# Predictions of a model fitted to DFT for materials that may not exist

With ML-r2SCAN+rVV10, we obtain for amorphous Si0.4Ge0.39Ti0.14Ga0.07O1.965 (remark: a learned potential made the glass) a Young modulus of 54 GPa.

Calculations on AlPb on amorphous HfO2 with ML-r²SCAN (remark: a learned potential made the glass; this method failed a lab check) yield an effective work function of the metal on the dielectric of 3.61 eV.

Calculations on Mo(110) on YAlO3(010) (orthorhombic perovskite structure) with ML-r2SCAN+rVV10 (remark: this method failed a lab check) yield an interfacial cleavage energy of 2.57 J/m².

With ML-r²SCAN, we obtain for a dilute Mo impurity in Si [No. 229] a ΔH_sol (elemental solute reference) of 0.90 eV.

Calculations on AlAs0.125P0.75Sb0.125/GaAs on Ge(110) with ML-HSE06 + SOC (remark: this method failed a lab check) yield a barrier height for holes going from AlAs0.125P0.75Sb0.125 to GaAs of -0.53 eV.

With ML-r2SCAN+rVV10, we obtain for Cs3Ca5Mg2Ag3Pd3 [No. 1] a shear modulus of 8.3 GPa.

Calculations on Ru3Ta in contact with Al2O3, interfacial oxygen 7 nm⁻² with ML-r²SCAN (remark: a learned potential made the glass) yield an unrelaxed work of adhesion of 2.04 J/m².

Calculations on Ba2LaBi3O10 [No. 36] with ML-r²SCAN yield a bulk modulus B_0 of 102 GPa.

Calculations on Yb3RhO [No. 63] with ML-r²SCAN yield a Drude plasma frequency of 1.67 eV.

Calculations on BaCa2F6 [No. 162] with ML-r2SCAN+U yield a hole effective mass of 7.7 mₑ.

Calculations on Ba3Rh [No. 71] with ML-r²SCAN yield a shear modulus of 6.9 GPa.

Calculations on Ba2MgAg3Bi4 [P-4m2] with ML-r2SCAN+rVV10 yield a Drude plasma frequency of 4.05 eV.